Surrogate-model predictions for materials that may not exist (not simulated directly):

| Compound | Symmetry | Method | Magnetic moment [μB/atom] |
|---|---|---|---|
| Sr2LaAg5Te6 | C2/m, monoclinic | ML-r2SCAN+rVV10 | 0.000 |